Formula  Space group  Method  Resistivity at 300 K [μΩ cm]
Nb3C2  #71  ML-r2SCAN  25.5
GeAsTe3  #11  ML-PBEsol  93
YFe4Al8  I4/mmm  ML-PBEsol  23.5
Mo2Cr  #164  ML-r2SCAN  13.2
Al7Pt  #229  ML-PBEsol  8.8
Ho8ZrN6  R-3  ML-r2SCAN  32.3
Zn4Fe3Os3  #187  ML-PBEsol  50
TaNbB4  C2/m  ML-PBEsol  7.7